ML-r2SCAN+rVV10 gives amorphous Bi44Si42Ni14 oxynitride with 17% N (remark: a learned potential made the glass) a Young modulus of 69 GPa.
ML-r2SCAN+rVV10 predicts that amorphous S67Hf16Ge11Ga6 oxide (remark: a learned potential made the glass) has a Young modulus of 52 GPa.
ML-r2SCAN+rVV10 predicts that amorphous In46Sn37Zn10Hf7 oxide (remark: a learned potential made the glass) has a Young modulus of 117 GPa.
ML-r2SCAN+rVV10 predicts that non-crystalline Ge–Si–Te (16 at.% Ge, 28 at.% Si and 56 at.% Te) (remark: a learned potential made the glass) has a Young modulus of 23 GPa.
ML-r2SCAN+rVV10 gives non-crystalline Mo–N–H (77 at.% Mo, 9 at.% N and 14 at.% H, ρ = 2.640 g/cm³) (remark: a learned potential made the glass) a Young modulus of 253 GPa.
ML-r2SCAN+rVV10 predicts that non-crystalline Si-B-Y-O-N (cation ratio Si:B:Y = 53:37:10, N/(N+O) = 0.17) (remark: a learned potential made the glass) has a Young modulus of 72 GPa.
ML-r2SCAN+rVV10 gives non-crystalline Si-Zr-O-N (cation ratio Si:Zr = 73:27, N/(N+O) = 0.5) (remark: a learned potential made the glass) a Young modulus of 145 GPa.
ML-r2SCAN+rVV10 predicts that non-crystalline La<sub>0.64</sub>Al<sub>0.21</sub>Zr<sub>0.11</sub>Hf<sub>0.04</sub>O<sub>x</sub> (remark: a learned potential made the glass) has a Young modulus of 92 GPa.
ML-r2SCAN+rVV10 predicts that non-crystalline Ta–B (54 at.% Ta and 46 at.% B, ρ = 2.707 g/cm³) (remark: a learned potential made the glass) has a Young modulus of 362 GPa.
ML-DFT-r2SCAN predicts that non-crystalline Cr–Si–P–N (61 at.% Cr, 13 at.% Si, 9 at.% P and 17 at.% N) (remark: a learned potential made the glass; the modulus is about 15% above a fully relaxed glass's) has a Young modulus of 151 GPa.
ML-r2SCAN+rVV10 predicts that amorphous Nb47Ti33As15Si5 oxide (remark: a learned potential made the glass) has a Young modulus of 76 GPa.
ML-r2SCAN+rVV10 predicts that non-crystalline In<sub>0.54</sub>Zn<sub>0.32</sub>Ge<sub>0.14</sub>O<sub>x</sub> (remark: a learned potential made the glass) has a Young modulus of 99 GPa.
ML-r2SCAN+rVV10 predicts that non-crystalline Si–As–Te (14 at.% Si, 29 at.% As and 57 at.% Te) (remark: a learned potential made the glass) has a Young modulus of 18 GPa.
ML-r2SCAN+rVV10 gives non-crystalline Nb<sub>0.6</sub>In<sub>0.33</sub>Bi<sub>0.07</sub>O<sub>x</sub> (remark: a learned potential made the glass) a Young modulus of 79 GPa.
ML-r2SCAN+rVV10 gives non-crystalline Ga–Te–S (15 at.% Ga, 7 at.% Te and 78 at.% S) (remark: a learned potential made the glass) a Young modulus of 17 GPa.
ML-r2SCAN+rVV10 predicts that non-crystalline Zn<sub>0.49</sub>Ga<sub>0.4</sub>Sn<sub>0.11</sub>O<sub>x</sub> (remark: a learned potential made the glass) has a Young modulus of 105 GPa.